Machine-learning estimates, not calculations

## orthorhombic CaAg (010)/monoclinic NbSb₂ (201̄)
ML-estimated r²SCAN+rVV10 results
work of separation W_sep: 1.6 J/m²